Machine-learning estimates, not calculations

## F$\bar{4}$3m InSb(100) covered by Pm$\bar{3}$m NdCd(111)
ML-predicted r2SCAN+rVV10 results
remark: this method failed a lab check: work of separation
ideal work of separation: 2.05 J m⁻²

## CuAu(101) on Mo2C(110) (ζ-Fe2N structure)
ML-predicted r2SCAN+rVV10 results
remark: this method has passed no lab check, and failed one on pairs that react
ideal work of separation: 3.22 J m⁻²

## F$\bar{4}$3m InP(110) covered by Ccce AuSn$_4$(001)
ML-predicted r2SCAN+rVV10 results
remark: this method failed a lab check: work of separation
ideal work of separation: 0.89 J m⁻²

## Cmcm NaAlF$_4$(010) covered by F$\bar{4}$3m CuCl(110)
ML-predicted r2SCAN+rVV10 results
ideal work of separation: 0.23 J m⁻²